All values below are estimates from a machine-learned model of what the named method would give, not calculations or measurements. Some random noise has been added.

For the work of separation after relaxation for the Sr(001)/YSi(010) (CrB structure) interface with a sheet density of 6.4e14 C atoms per cm² (remark: not checked against measurements), the estimated r2SCAN value is 1.2 J/m2.
For P substituting for Y next to the Ti-on-Y substitution in bixbyite Y2O3, the binding energy (neutral pair relative to its separate neutral parts, positive if bound) at the estimated HSE06 level of theory is 1.0 eV.
Next is a layer of Cu(111) on a substrate of TiSi-ended Mn5Si3-type Ti5Si3(10-11) with Cl at an areal density of 4.1 nm^-2 sandwiched between them (remark: this method has passed no lab check, and failed one on pairs that react), where estimated r2SCAN+rVV10 puts the relaxed work of separation (impurity left on the energetically preferred surface) at 1.0 J/m².
The table lists the estimated r2SCAN solute segregation energy (energy with the dopant at its preferred interface site less that with it in the semiconductor) for S on a host lattice site where Re meets Si(110) (remark: an idealized interface) as -2.8 eV.
The entry for an interstitial Ta atom located at the Si(111)/K boundary (remark: an idealized interface) records the estimated r2SCAN segregation energy as -1.51 eV.
According to estimated HSE06, the neutral-state binding energy for Ge substituting for Zr immediately neighbouring the W-on-Si substitution in zircon, ZrSiO4 equals 1.6 eV.
Property: association energy (energy released on pairing, with all species neutral); system: one Ta atom in place of a host Si atom in the first coordination shell of the Ga_Ge substitutional defect in SiGe, ordered as zinc blende (the real alloy is random); estimated HSE06 value: 0.88 eV.
